Estimated by a model fitted to DFT

Q: What does ML-predicted r²SCAN+rVV10 give for Pnma MoGe2(001) on C2/m Ga2O3(100) (remark: this method failed a lab check: work of separation)?
A: The separation work is 0.99 J/m².

Task: estimate the ML-predicted r²SCAN+rVV10 result for cubic K2Se(110) with a tetragonal Ta3B2(110) overlayer (remark: this method failed a lab check: work of separation).
Answer: separation work 1.04 J/m²

Q: What does ML-predicted r²SCAN+rVV10 give for rhombohedral ScBO3(10-14) with a rhombohedral Al2O3(01-12) overlayer?
A: The separation work is 1.68 J/m².

Task: estimate the ML-predicted r²SCAN+rVV10 result for Li(110)/Zr-terminated Zr2SnC(0001) (211 MAX structure) (remark: this method has passed no lab check, and failed one on pairs that react).
Answer: ideal work of separation (W_sep) 1.95 J/m²

Q: What does ML-predicted r²SCAN+rVV10 give for fcc Al(111) with an AuCu3-type TmIn3(111) overlayer?
A: The separation work is 1.6 J/m².

Task: estimate the ML-predicted r²SCAN+rVV10 result for hexagonal Hf5Si3(0001) with a fcc Ag(111) overlayer.
Answer: separation work 2.78 J/m²

Q: What does ML-predicted r²SCAN+rVV10 give for cubic ScS(100) with a Pu2C3-type Y2C3(100) overlayer?
A: The separation work is 1.24 J/m².

Task: estimate the ML-predicted r²SCAN+rVV10 result for Fm-3m Pt(111) on Cmcm ScGe2(021).
Answer: separation work 3.78 J/m²

Q: What does ML-predicted r²SCAN+rVV10 give for R-3m PtCoO2(0001) on P63/mmc K3Bi(0001) (remark: this method failed a lab check: work of separation)?
A: The separation work is 2.17 J/m².

Q: What does ML-predicted r²SCAN+rVV10 give for P63/mmc Ta2AlC(0001) on Fm-3m CdF2(111) (remark: this method failed a lab check: work of separation)?
A: The separation work is 2.08 J/m².

Task: estimate the ML-predicted r²SCAN+rVV10 result for tetragonal Co2B(101) with a rhombohedral PdCoO2(0001) overlayer.
Answer: separation work 4.85 J/m²

Task: estimate the ML-predicted r²SCAN+rVV10 result for cubic Ag2O(110) with a hexagonal Pt2Ge(10-11) overlayer (remark: this method failed a lab check: work of separation).
Answer: separation work 2.02 J/m²

Q: What does ML-predicted r²SCAN+rVV10 give for C15 HfMo2(111) with a cubic Fe(111) overlayer?
A: The separation work is 4.53 J/m².

Q: What does ML-predicted r²SCAN+rVV10 give for trigonal NiTe2(0001) with a TaN(11-20) [P-6m2] overlayer?
A: The separation work is 1.83 J/m².

Q: What does ML-predicted r²SCAN+rVV10 give for Y(0001) on Ca-ended CaSnO3(010) (orthorhombic perovskite structure) (remark: this method failed a lab check: a work of adhesion's change between two substrates)?
A: The ideal work of separation (W_sep) is 1.76 J/m².

Q: What does ML-predicted r²SCAN+rVV10 give for Fm-3m TaC(100) on P21/m ZrTe3(10-1)?
A: The separation work is 0.98 J/m².